Estimates from a network trained on simulations for materials that may not exist.

Crystal; Symmetry; Functional; Oxygen adsorption energy calculated with the r²SCAN functional [eV]
Pd3Zn(111) surface; Pm-3m, no. 221; ML-DFT (r2SCAN); 1.1